Machine-learning estimates, not calculations

{"formula": "Pt₂Si(100) grown on PtSb(101̄0)", "xc": "surrogate r2SCAN+rVV10", "work per unit area to separate the interface into two free surfaces [J/m²]": 1.54}
{"formula": "Pm-3m YPd3(110) on P6/mmm LaGa2(10-12)", "xc": "surrogate r2SCAN+rVV10", "work per unit area to separate the interface into two free surfaces [J/m²]": 3.08}